{"formula": "In7Ga4", "sg": "#187", "case": "(0001) surface plane", "xc": "ML-r²SCAN", "surface energy [J/m2]": 0.4}
{"formula": "Ca6Si5", "sg": "Cmc21", "case": "(010) surface", "xc": "ML-PBEsol", "surface energy [J/m2]": 0.6}
{"formula": "Sr6Ti3Te2O18", "sg": "Immm", "case": "(100) surface", "xc": "ML-r²SCAN", "surface energy [J/m2]": 1.2}
{"formula": "V3CrIr6", "sg": "#11", "case": "(10-1) surface plane", "xc": "ML-r²SCAN", "surface energy [J/m2]": 2.8}
{"formula": "AlFe10Pt21S4", "sg": "#166", "case": "(0001) surface plane", "xc": "ML-r²SCAN", "surface energy [J/m2]": 0.4}
{"formula": "Ni2Mg", "sg": "#164", "case": "(01-12) surface plane", "xc": "ML-r²SCAN", "surface energy [J/m2]": 1.8}
{"formula": "CaSn(AsO4)2", "sg": "#15", "case": "(311) surface plane", "xc": "ML-r²SCAN", "surface energy [J/m2]": 0.7}
{"formula": "CsAlHg2S4", "sg": "#23", "case": "(011) surface plane", "xc": "ML-r²SCAN", "surface energy [J/m2]": 0.2}
{"formula": "La2RuNi5", "sg": "#164", "case": "(01-12) surface plane", "xc": "ML-r2SCAN+rVV10", "surface energy [J/m2]": 1.7}
{"formula": "CaY2Ag2O5", "sg": "#127", "case": "(211) surface plane", "xc": "ML-r²SCAN", "surface energy [J/m2]": 0.9}
{"formula": "SrPd4Si2", "sg": "#65", "case": "(061) surface plane", "xc": "ML-r²SCAN", "surface energy [J/m2]": 1.1}
{"formula": "NiCa2N2", "sg": "#60", "case": "(310) surface plane", "xc": "ML-r2SCAN+U", "surface energy [J/m2]": 1.0}
{"formula": "Sr3Mg2Al4", "sg": "#12", "case": "(20-1) surface plane", "xc": "ML-r²SCAN", "surface energy [J/m2]": 0.7}
{"formula": "Rh9Si", "sg": "I41/a", "case": "(112) surface", "xc": "ML-r²SCAN", "surface energy [J/m2]": 2.3}
{"formula": "Rb6Sr7", "sg": "#194", "case": "(11-22) surface plane", "xc": "ML-r2SCAN+rVV10", "surface energy [J/m2]": 0.2}
{"formula": "Ba8In4Ga11Te8Mo", "sg": "I4/mmm", "case": "(021) surface", "xc": "ML-r2SCAN+rVV10", "surface energy [J/m2]": 0.6}
{"formula": "VMnP2", "sg": "#26", "case": "(110) surface plane", "xc": "ML-r²SCAN", "surface energy [J/m2]": 1.4}
{"formula": "SnO2", "sg": "Fd-3m", "case": "(100) surface", "xc": "ML-r2SCAN+rVV10", "surface energy [J/m2]": 1.1}
{"formula": "Tl2CaPaTe4", "sg": "#10", "case": "(31-3) surface plane", "xc": "ML-r²SCAN", "surface energy [J/m2]": 0.3}
{"formula": "Pb3S2F2", "sg": "#199", "case": "(211) surface plane", "xc": "ML-r²SCAN", "surface energy [J/m2]": 0.3}
{"formula": "Bi3Ga5S12", "sg": "#2", "case": "(20-1) surface plane", "xc": "ML-r²SCAN", "surface energy [J/m2]": 0.3}
{"formula": "Ti4CoIr", "sg": "I41/amd", "case": "(210) surface", "xc": "ML-PBEsol", "surface energy [J/m2]": 2.4}
{"formula": "Sc3TaMg4", "sg": "#123", "case": "(110) surface plane", "xc": "ML-r²SCAN", "surface energy [J/m2]": 1.2}
{"formula": "MgSi2Sn4Hg2S11", "sg": "#2", "case": "(001) surface plane", "xc": "ML-r2SCAN+rVV10", "surface energy [J/m2]": 0.2}